Please note that all values here are machine-learned estimates of the indicated method's results, not actual calculations or measurements. Some random noise has been added.

This section concerns the Au(111)/rock salt-type TiN(110) junction incorporating 5.9 atoms/nm² of Cl (remark: this method has passed no lab check, and failed one on pairs that react), whose work of separation after relaxation in ML-r2SCAN+rVV10 is about 0.3 J m-2.
If you need the film-substrate work of separation (including relaxation, with the impurity remaining on the surface where it is more stable) for Sr(001) on Zr-terminated aluminium diboride-type ZrB2(0001) with 11.5 B atoms per square nanometre where the two meet (remark: not checked against measurements), ML-DFT (r2SCAN) gives 2.6 J m-2.
For the binding energy (positive if they attract) (between neutral defects) for Cr on Ga's site next to Pd on Ga's site in zinc-blende GaSb (F-43m), the ML-hybrid DFT (HSE06) value is 0.3 eV.
Note on La on Al's site next to interstitial Li in theta-Al2O3 (C2/m): complex binding energy (neutral pair from neutral constituents, > 0 is attractive) with ML-hybrid DFT (HSE06) is 0.6 eV.
[ML-r2SCAN+rVV10] The film-substrate work of separation (including relaxation, with the impurity remaining on the surface where it is more stable) for Mo(110) on rock salt-type NbC(001) with a sheet density of 1.1e15 F atoms per cm² between them (remark: this method has passed no lab check, and failed one on pairs that react) is 0.91 J m-2.
Entry for the Co_{Ge}-H_{Ge} associate in zincblende Si0.5Ge0.5 (ordered alloy phase): ML-hybrid DFT (HSE06) pairing energy for neutral defects (energy cost of separating the pair) = 0.6 eV.
In the ML-hybrid DFT (HSE06) description of the sulfur–ruthenium complex (S$_{Ge}$–Ru$_{i}$) in zinc blende SiGe (an ordered alloy), the binding energy (positive if they attract) (between neutral defects) is about 1.6 eV.
The ML-hybrid DFT (HSE06) prediction for the E_b (isolated defects minus complex) for neutral pair from neutral constituents of C on Te's site next to interstitial Ag in ZnTe (F-43m) is 1.7 eV.
For a substitutional Be atom at the buried interface of PtGe2 (CaCl2 type)-covered Si(110) (remark: an idealized interface), ML-DFT (r2SCAN) gives the energy of segregation (dopant at the optimal interface site minus dopant in the semiconductor) as about -2.1 eV.
For the bulk-to-interface segregation energy of B at an interstitial site located at the Si(100)/amorphous CaO boundary (remark: an idealized interface; a learned potential made the glass), ML-DFT (r2SCAN) yields about -2.4 eV.
For Zn(0001) bonded to CrB-type TaB(111) with S at an areal density of 2.5 nm^-2 in between (remark: this method has passed no lab check, and failed one on pairs that react), the impurity-modified work of separation at the ML-r2SCAN+rVV10 level of theory is 1.9 J m-2.
Question: For Pd(111) on X2 oxyorthosilicate-type Y2SiO5(001) with 4.1e14 atoms/cm² of Mn trapped beneath the film (remark: not checked against measurements), what is the work of separation (relaxed separated slabs minus the joined interface, per unit area, with the impurity on its preferred side) in ML-DFT (r2SCAN)? Answer: 2.1 J m-2.
Checked the ML-DFT (r2SCAN) segregation energy for a substitutional Se atom at the buried interface of Ni (fcc)-covered SiGe(110) (remark: an idealized interface) and got -1.8 eV.
With exchange and correlation described by ML-DFT (r2SCAN), the interface segregation energy for Bi occupying one Si site where WNi4 meets Si(100) (remark: an idealized interface) is -1.2 eV.
